Estimated by a model fitted to DFT

Task: estimate the surrogate r2SCAN+rVV10 result for Pm-3m SrMg(110) on P63/mmc Ti2AlN(0001).
Answer: work of separation (WoS) 2.3 J/m^2